Machine-learning estimates, not calculations

ML-hybrid DFT (HSE06) gives Sn on Si's site next to interstitial K in alpha-quartz SiO2 in P3221 a binding energy E_b (positive = bound) for (Sn_Si-K_i) (q = +1) formed from Sn_Si (q = 0) + K_i (q = +1) of 0.22 eV.

ML-estimated hybrid DFT (HSE06) gives the complex formed by silicon replacing aluminum and an interstitial sodium atom in α-alumina a binding energy E_b (positive = bound) for (Si_Al-Na_i) (q = +2) formed from Si_Al (q = +1) + Na_i (q = +1) of -0.34 eV.

surrogate hybrid DFT (HSE06) gives the complex formed by an interstitial carbon atom and a native nitrogen interstitial in aluminum nitride (AlN) a binding energy E_b (positive = bound) for E_F at midgap of 2.88 eV.

ML-predicted hybrid DFT (HSE06) gives Cl on C's site next to interstitial Na in 4H-SiC in P63mc a binding energy E_b (positive = bound) for neutral defects of 1.47 eV.

ML-predicted hybrid DFT (HSE06) gives interstitial Co next to interstitial H in wurtzite GaN in P63mc a binding energy E_b (positive = bound) for (Co_i-H_i) (q = 0) formed from Co_i (q = +1) + H_i (q = -1) of 1.14 eV.

ML-hybrid DFT (HSE06) predicts that the complex formed by molybdenum replacing gallium and an interstitial nickel atom in β-gallium oxide has a binding energy E_b (positive = bound) for neutral defects of 0.36 eV.

surrogate hybrid DFT (HSE06) gives the complex formed by an interstitial lithium atom and an interstitial manganese atom in silicon (Si) a binding energy E_b (positive = bound) for (Li_i-Mn_i) (q = +2) formed from Li_i (q = +1) + Mn_i (q = +1) of -0.04 eV.

estimated hybrid DFT (HSE06) gives the complex formed by aluminum replacing germanium and an interstitial chromium atom in tetragonal germanium dioxide a binding energy E_b (positive = bound) for E_F at the VBM of 1.35 eV.

ML-predicted hybrid DFT (HSE06) predicts that C on Ti's site next to Zr on Ti's site in anatase TiO2 in I41/amd has a binding energy E_b (positive = bound) for neutral defects of 0.13 eV.

surrogate hybrid DFT (HSE06) gives the complex formed by indium replacing hafnium and a native oxygen interstitial in o-hafnium oxide in #29 a binding energy E_b (positive = bound) for (In_Hf-O_i) (q = +1) formed from In_Hf (q = -1) + O_i (q = +2) of 0.74 eV.

ML-predicted hybrid DFT (HSE06) gives La on Hf's site next to a vacancy of Zr in HfZrO4 in Pc (an ordered alloy) a binding energy E_b (positive = bound) for (La_Hf-v_Zr) (q = +1) formed from La_Hf (q = +1) + v_Zr (q = 0) of 1.56 eV.

ML-estimated hybrid DFT (HSE06) predicts that the complex formed by silicon replacing gallium and an interstitial nickel atom in gallium phosphide (GaP) has a binding energy E_b (positive = bound) for (Si_Ga-Ni_i) (q = +2) formed from Si_Ga (q = +1) + Ni_i (q = +1) of -0.42 eV.